Values estimated by a neural network for real and hypothetical materials

β-Al0.75In0.25GaO3/β-(Al0.75Ga0.25)2O3, coherently strained to (010)-oriented β-Al0.25In0.5Ga1.25O3 was studied in an ML model of a dielectric-dependent hybrid+SOC (remark: this method failed a lab check), where its conduction-band edge of β-Al1.5Ga0.5O3 above that of β-Al0.75In0.25GaO3 equals 0.82 eV.